Estimates, from a fitted model

Columns: ML-estimated static dielectric constant; ML-estimated coefficient of thermal conductivity [W m⁻¹ K⁻¹]; ML-estimated formation enthalpy [eV/atom]
VH3FeCO7 | 9 2.26 -1.59
CsO3Ta | 130 3.24 -2.87
KBaCu2O2F3 | 10 1.94 -2.31
LiH0.43F0.57 | 9 6.4 -1.99
TbAl2.55Ga0.45B4O12 | 10 6.2 -3.10
KLaNb2Fe4O13 | 33 2.86 -2.45
BaMgAs2O7 | 9 2.03 -2.29
ZrNb2P4O17 | 12 3.74 -2.74
AsSe2Cl | 10 1.26 -0.29
Na8BeCo2C4O14 | 6.9 1.72 -1.87
Tb0.99Zn0.01MnO3 | 18 2.86 -3.02
Tl2PdBr4 | 11 0.66 -0.76
NaPd2F5 | 5.8 2.77 -1.89
FeTe0.98S0.02 | 20 3.13 -0.13
Ba3MoS6 | 16 0.84 -1.71
Gd0.94Y0.06AgP4O12 | 7.3 1.46 -2.55
Sr2NbInLa0.0306Bi0.0054O6.05 | 26 2.67 -2.94
Eu2Ti2Al2FeO11 | 25 2.86 -3.23
Sr2Y3ScTa2O13 | 24 1.31 -3.61
ScGaO3 | 15 11.5 -3.11
Sr2GdNbO6 | 32 2.25 -3.37
BaLa2SnPdO4 | 24 2.13 -2.73
Ba3Nb3EuO12 | 39 1.57 -3.26
NaLaTa3P3O17 | 20 2.22 -2.94